These calculated values have been blurred a little, so none is exact.

Property: E(impurity in Si0.75Ge0.25) − E(impurity in Si); system: interfacial Cl_i in Si0.75Ge0.25/Si(110) (areal density 1.19 × 10¹⁴ cm⁻²) (remark: the alloy is an ordered stand-in); approximate r²SCAN value: about -0.1 eV.
With exchange and correlation described by approximate r²SCAN, the dopant energy in bulk In0.5Ga0.5As relative to bulk InP for interfacial Bi occupying As or P lattice sites in the In0.5Ga0.5As/InP(001) heterostructure (areal density 1.43 × 10¹⁴ cm⁻²) is about -0.08 eV.
[approximate HSE] The E(impurity in Si0.5Ge0.5) − E(impurity in Si) for substitutional Tl on Ge or Si sites at the Si0.5Ge0.5/Si(110) interface (areal density 1.19 × 10¹⁴ cm⁻²) (remark: the alloy is an ordered stand-in) is -0.22 eV.
The approximate HSE prediction for the dopant energy in bulk In0.25Ga0.75As relative to bulk GaAs of substitutional N on the As site at the In0.25Ga0.75As/GaAs(001) interface (areal density 1.56 × 10¹⁴ cm⁻²) is -0.14 eV.
